# Learned estimates of DFT results for known or invented materials

| Formula | Space group | Functional | 589 nm birefringence |
|---|---|---|---|
| monoclinic Ti(WO₄)₂ | C2/m, No. 12 | ML-r²SCAN+rVV10 shifted to the HSE06 gap | 0.16 |